A fitted model's guesses for materials that may not exist.

Calculations on BiInEu$_{2}$O$_{6}$ (I4$_{1}$/acd) with ML-r2SCAN meta-GGA yield a mean electron effective mass of 22.7 m_e.

Calculations on Na$_{2}$MgSiWSe$_{4}$S$_{2}$ (P1) with ML-r2SCAN meta-GGA yield a mean electron effective mass of 1.79 m_e.

With ML-r2SCAN+U+rVV10, we obtain for KTl3Co4Ir4Cl24 (C2) a mean electron effective mass of 17.6 m_e.

Calculations on Cr$_{3}$Ti$_{2}$ZrGe$_{3}$O$_{18}$ (Imm2) with ML-r2SCAN+U yield a mean electron effective mass of 5.4 m_e.

Calculations on LiMg2Si4As7 (P21) with ML-r2SCAN+rVV10 yield a mean electron effective mass of 0.46 m_e.

With ML-r2SCAN meta-GGA, we obtain for Pd$_{2}$CoFe$_{3}$F$_{18}$ (R$\bar{3}$) a mean electron effective mass of 4.0 m_e.

With ML-r2SCAN+rVV10, we obtain for CeFrTe$_{2}$ (R$\bar{3}$m) a mean electron effective mass of 18.2 m_e.

Calculations on C$_{4}$H$_{14}$Br$_{4}$N$_{2}$Be (P2$_{1}$/c) with ML-r2SCAN+rVV10 yield a mean electron effective mass of 1.20 m_e.